Rough figures, taken from calculations and perturbed at random.

The entry for nitrogen substituted for germanium or silicon at the interface of Ge grown on Si(110) (1.59×10¹⁴/cm²) (remark: another sort of site lies lower) records the approximate r2SCAN energy relative to the main interface site (in place of Ge, in the interior of Ge) as about 0.63 eV.
For a system consisting of S in place of N at the interface of In0.25Ga0.75N on GaN(0001) (2.85×10¹⁴ per cm²), the approximate HSE06 energy relative to the main interface site (in place of N, in the interior of In0.25Ga0.75N) is 0.11 eV.
Our approximate r2SCAN estimate of the energy relative to the main interface site (in place of Ge, in the sixth atomic layer of Ge) for tin replacing germanium or silicon at the interface of Si$_{0.5}$Ge$_{0.5}$ grown on (001)-oriented germanium (1.55×10¹⁴/cm²) (remark: the alloy is an ordered stand-in) is 0.05 eV.
The energy relative to the main interface site (in place of Ga, in the first atomic layer of GaAs) obtained with approximate r2SCAN for B substituting for Al or Ga at the Al$_{0.25}$Ga$_{0.75}$As/GaAs(001) interface (1.56×10¹⁴/cm²) is about 0.10 eV.
The approximate r2SCAN prediction for the energy relative to the main interface site (in place of P, in the interior of InP) of S substituting for As or P at the In$_{0.5}$Al$_{0.5}$As/InP(001) interface (1.43×10¹⁴/cm²) is -0.04 eV.
In the approximate r2SCAN description of the In$_{0.5}$Al$_{0.5}$P/In$_{0.5}$Ga$_{0.5}$P(001) heterojunction with an interfacial Te_P defect (1.55×10¹⁴/cm²), the energy relative to the main interface site (in place of P, in the seventh atomic layer of In0.5Ga0.5P) is -0.02 eV.
The approximate r2SCAN value of the energy relative to the main interface site (in place of Ge, in the interior of Si0.5Ge0.5) for sulfur occupying Ge or Si lattice sites at the interface of Si$_{0.5}$Ge$_{0.5}$ on (110)-oriented silicon (1.19×10¹⁴/cm²) (remark: the alloy is an ordered stand-in) is -0.05 eV.
The energy relative to the main interface site (in place of Sb, in the seventh atomic layer of GaSb) obtained with approximate r2SCAN for the InAs/GaSb(001) heterojunction with an interfacial N_Sb defect (1.33×10¹⁴/cm²) is 0.38 eV.
According to approximate r2SCAN, the energy relative to the main interface site (in place of In, in the interior of InP) for Sn substituting for Al or In at the In$_{0.5}$Al$_{0.5}$As/InP(001) interface (1.43×10¹⁴/cm²) equals 0.2 eV.
For the energy relative to the main interface site (in place of Ga, in the third atomic layer of GaN) of Mg substituting for Ga or In at the In$_{0.25}$Ga$_{0.75}$N/GaN(0001) interface (2.85×10¹⁴/cm²), approximate r2SCAN yields about 0.10 eV.
In the case of the AlAs/GaAs(001) heterojunction with an interfacial N_As defect (1.56×10¹⁴/cm²), the energy relative to the main interface site (in place of As, in the second atomic layer of AlAs) from approximate r2SCAN is 0.0 eV.
With approximate HSE06, the energy relative to the main interface site (in place of In, in the interior of In0.5Al0.5As) for Ge substituting for Al or In at the In$_{0.5}$Al$_{0.5}$As/InP(001) interface (1.43×10¹⁴/cm²) is about 0.00 eV.
According to approximate HSE06, the energy relative to the main interface site (in place of Si, in the interior of Si) for carbon occupying Ge or Si lattice sites at the interface of Si$_{0.5}$Ge$_{0.5}$ on (001)-oriented silicon (1.69×10¹⁴/cm²) (remark: the alloy is an ordered stand-in) equals about -0.01 eV.
The approximate r2SCAN value of the energy relative to the main interface site (in place of Si, in the interior of Si) for zinc occupying Ge or Si lattice sites at the interface of Si$_{0.5}$Ge$_{0.5}$ on (111)-oriented silicon (1.95×10¹⁴/cm²) (remark: the alloy is an ordered stand-in) is about 0.5 eV.
